formula & space group & case & functional & remark & valence band maximum below the vacuum level [eV] \\
\hline
Cs2Cd5Ho2V2O14 & P-1 & (10-1) surface & ML-r²SCAN+U+rVV10 & 4f levels left out & 5.09 \\